# ML estimates

Calculations on the ZrSiTe/ML TiS₃ contact with ML-r²SCAN+rVV10 yield a unrelaxed work of separation of 0.30 J/m².

Calculations on monolayer PbI2 on Cd(0001) with ML-r²SCAN+rVV10 yield a unrelaxed work of separation of 0.26 J/m².

Calculations on the NbN (100)/ML arsenene contact with ML-r²SCAN+rVV10 yield a unrelaxed work of separation of 1.36 J/m².

With ML-r²SCAN+rVV10, we obtain for monolayer MoTe2 on Mo(100) a unrelaxed work of separation of 2.05 J/m².

With ML-r²SCAN+rVV10, we obtain for the Ni (111)/ML HfS₂ contact a unrelaxed work of separation of 1.34 J/m².

Calculations on monolayer WSSe (S side down) on Y(10-10) with ML-r²SCAN+rVV10 yield a unrelaxed work of separation of 2.60 J/m².

Calculations on the PdTe₂/ML α-In₂Se₃ (octahedral In down) contact with ML-r²SCAN+rVV10 yield a unrelaxed work of separation of 0.33 J/m².

Calculations on the HfN (100)/ML WSSe (Se side down) contact with ML-r²SCAN+rVV10 yield a unrelaxed work of separation of 0.98 J/m².

With ML-r²SCAN+rVV10, we obtain for the Nb (110)/ML MoS₂ contact a unrelaxed work of separation of 2.29 J/m².

Calculations on monolayer h-BN on ZrTe2 with ML-r²SCAN+rVV10 yield a unrelaxed work of separation of 0.25 J/m².

Calculations on the Ta₂Se/ML MoSSe (Se side down) contact with ML-r²SCAN+rVV10 yield a unrelaxed work of separation of 0.34 J/m².

Calculations on monolayer GeS on PdBi2 with ML-r²SCAN+rVV10 yield a unrelaxed work of separation of 0.40 J/m².

With ML-r²SCAN+rVV10, we obtain for the TiSe₂/ML HfS₂ contact a unrelaxed work of separation of 0.26 J/m².

Calculations on monolayer WS2 on Cu(111) with ML-r²SCAN+rVV10 yield a unrelaxed work of separation of 0.83 J/m².

Calculations on monolayer BiOI on In(001) with ML-r²SCAN+rVV10 yield a unrelaxed work of separation of 0.30 J/m².

Calculations on the HfN (100)/ML α-In₂Se₃ (tetrahedral In down) contact with ML-r²SCAN+rVV10 yield a unrelaxed work of separation of 2.12 J/m².

With ML-r²SCAN+rVV10, we obtain for the Ni (100)/ML α-In₂Se₃ (octahedral In down) contact a unrelaxed work of separation of 4.27 J/m².

Calculations on the Cu₃Au (111)/ML BiOBr contact with ML-r²SCAN+rVV10 yield a unrelaxed work of separation of 0.41 J/m².

With ML-r²SCAN+rVV10, we obtain for monolayer MoS2 on Sb(0001) a unrelaxed work of separation of 0.26 J/m².

With ML-r²SCAN+rVV10, we obtain for monolayer α-In2Se3 (octahedral In down) on W(111) a unrelaxed work of separation of 4.30 J/m².

Calculations on the AuAl₂ (111)/ML h-BN contact with ML-r²SCAN+rVV10 yield a unrelaxed work of separation of 0.30 J/m².

Calculations on the TaN (110)/ML MoSSe (S side down) contact with ML-r²SCAN+rVV10 yield a unrelaxed work of separation of 1.85 J/m².

With ML-r²SCAN+rVV10, we obtain for the Sn (100)/ML TiS₃ contact a unrelaxed work of separation of 0.43 J/m².

Calculations on the Re (0001)/ML WSe₂ contact with ML-r²SCAN+rVV10 yield a unrelaxed work of separation of 1.17 J/m².

With ML-r²SCAN+rVV10, we obtain for the Ir (111)/ML HfS₂ contact a unrelaxed work of separation of 1.37 J/m².

With ML-r²SCAN+rVV10, we obtain for monolayer MoTe2 on HfTe2 a unrelaxed work of separation of 0.27 J/m².

With ML-r²SCAN+rVV10, we obtain for monolayer MoSi2N4 on Ir(111) a unrelaxed work of separation of 0.50 J/m².

With ML-r²SCAN+rVV10, we obtain for the Ru (101̄1)/ML PtS₂ contact a unrelaxed work of separation of 2.52 J/m².

With ML-r²SCAN+rVV10, we obtain for the In (101)/ML ZrS₂ contact a unrelaxed work of separation of 0.57 J/m².

With ML-r²SCAN+rVV10, we obtain for monolayer GaS on VSe2 a unrelaxed work of separation of 0.26 J/m².

Calculations on the PtTe/ML MoSe₂ contact with ML-r²SCAN+rVV10 yield a unrelaxed work of separation of 0.33 J/m².

Calculations on the Ag (110)/ML PdSe₂ contact with ML-r²SCAN+rVV10 yield a unrelaxed work of separation of 1.00 J/m².